Machine-learning estimates, not calculations

ML-estimated r2SCAN+rVV10 predicts that Fm-3m HfO2(111) on P4/nmm BaHCl(001) has a work of separation W_sep of 0.57 J/m².
ML-estimated r2SCAN+rVV10 predicts that the LuTaO4(010) (P2/c)/HgF2(111) (Fm-3m) interface has a work of separation W_sep of 1.38 J/m².
ML-estimated r2SCAN+rVV10 predicts that Pmn21 Ag3PS4(010) on R-3m RbLaS2(0001) has a work of separation W_sep of 0.27 J/m².
ML-estimated r2SCAN+rVV10 predicts that the Pd7Se4(010) (P2_12_12)/MnPt(110) (P4/mmm) interface has a work of separation W_sep of 2.6 J/m².
ML-estimated r2SCAN+rVV10 predicts that the AlB2(10-12) (P6/mmm)/InGaSb2(112) (P-4m2) [zincblende (110)] interface (remark: this method failed a lab check: work of separation) has a work of separation W_sep of 1.34 J/m².
ML-estimated r2SCAN+rVV10 gives P6222 NbSi2(0001) on Im-3m Na(100) a work of separation W_sep of 1.1 J/m².
ML-estimated r2SCAN+rVV10 predicts that the Be2C(111) (Fm-3m)/Mg4Nb2O9(0001) (P-3c1) interface has a work of separation W_sep of 1.61 J/m².
ML-estimated r2SCAN+rVV10 gives the BiGaO3(100) (Pcca)/HfO2(001) (P4_2/nmc) interface a work of separation W_sep of 1.97 J/m².
ML-estimated r2SCAN+rVV10 gives Pm-3m NbO(100) on F-43m ScNiBi(110) (remark: this method failed a lab check: work of separation) a work of separation W_sep of 2.43 J/m².
ML-estimated r2SCAN+rVV10 predicts that P-3m1 La2O3(0001) on P42/mbc PdSe(100) has a work of separation W_sep of 0.94 J/m².
ML-estimated r2SCAN+rVV10 gives Fm-3m YSe(100) on R-3m PtCoO2(0001) a work of separation W_sep of 4.46 J/m².
ML-estimated r2SCAN+rVV10 gives the PrHg(110) (Pm-3m)/Mg2Si(110) (Fm-3m) interface (remark: this method failed a lab check: work of separation) a work of separation W_sep of 1.57 J/m².